- Pd3Sn(100) (Pm-3m)/BN(0001) (P6_3/mmc): ML-r2SCAN+rVV10 with HSE06 band edges (remark: this method failed a lab check) φBn 2.76 eV
- Pt3Te4(0001) (R-3m)/KCl(100) (Fm-3m): ML-r2SCAN+rVV10 with HSE06 band edges (remark: this method failed a lab check) φBn 3.92 eV
- Nb5Se4(100) (I4/m)/RuGe(110) (P2_13): ML-r2SCAN+rVV10 with HSE06 band edges (remark: this method failed a lab check) φBn 0.37 eV
- ErSb(100) (Fm-3m)/GaAs(110) (F-43m): ML-r2SCAN+rVV10 with HSE06 band edges (remark: this method failed a lab check; 4f levels left out) φBn 0.69 eV
- P-62m TaN(10-10) on R-3 ZnSnF6(01-12): ML-r2SCAN+rVV10 with HSE06 band edges (remark: this method failed a lab check) φBn 0.40 eV
- I41md NbAs(001) on Pbca HfO2(001): ML-r2SCAN+rVV10 with HSE06 band edges (remark: this method failed a lab check) φBn 1.46 eV
- LuPd(110) (Pm-3m)/Bi2Te2Se(0001) (R-3m): ML-r2SCAN+rVV10 with HSE06 band edges (remark: this method failed a lab check) φBn -0.77 eV
- ZrSiS(001) (P4/nmm)/SeO2(100) (P4_2/mbc): ML-r2SCAN+rVV10 with HSE06 band edges (remark: this method failed a lab check) φBn 0.64 eV